Machine-learning estimates, not calculations

Crystal, Symmetry, System, Method, Result
α-Al2O3, -, Br on the O sublattice in the first coordination shell of an extra Co atom between lattice sites, estimated HSE06, complex binding energy with E_F at the conduction band's bottom 0.73 eV
monoclinic ZrO2, -, Ca at a Zr site next to a Zn_Zr substitution, ML-estimated HSE06, binding energy (positive if they attract) (Fermi level at mid-gap) -0.5 eV
4H-SiC, -, substitutional Pd on the C site next to a vacancy on the C sublattice, ML-predicted HSE06, binding energy (positive if they attract) (between neutral defects) 2.85 eV
wurtzite AlN, -, O_N-Na_i pair, ML-estimated HSE06, binding energy (attraction positive) for O_N(-1) + Na_i(+1) → O_N–Na_i(0) 1.39 eV
α-Ge, -, "N_i interstitial beside an extra, interstitial K atom", surrogate HSE06, binding energy (positive if they attract) (between neutral defects) 1.15 eV
wurtzite GaN, P63mc, complex of sodium at a gallium site and a potassium interstitial, estimated HSE06, binding energy (positive if they attract) (Na_Ga(0) + K_i(+1) → Na_Ga–K_i(+1)) 0.6 eV
monoclinic HfO2, -, interstitial F atom in the first coordination shell of one Li atom in place of a host Hf atom, estimated HSE06, binding energy (positive if they attract) (between neutral defects) 0.63 eV
alpha-quartz SiO2, -, first-neighbour pair formed by Be substituting for Si and As on the Si sublattice, ML-predicted HSE06, "complex binding energy, As_Si(+1) + Be_Si(0) → As_Si–Be_Si(+1) 0.58 eV"
HfZrO4, Pc, "complex of Mg replacing a Hf atom and an extra, interstitial O atom, an ordered alloy", estimated HSE06, binding energy of the complex formed via Mg_Hf(-1) + O_i(+2) → Mg_Hf–O_i(+1) 1.67 eV
diamond cubic Si, Fd-3m, nearest-neighbor pair of S substituting for Si and F replacing a Si atom, estimated HSE06, binding energy with pair and constituents neutral 2.97 eV